# Approximate values from a learned model for possibly hypothetical materials (not calculations)

ML-r2SCAN+rVV10 gives PrO$_2$S [Cmcm] a formation energy of -2.7 eV/atom.
ML-r²SCAN gives Mn$_3$Al$_2$C [P4$_1$32] a formation energy of -0.2 eV/atom.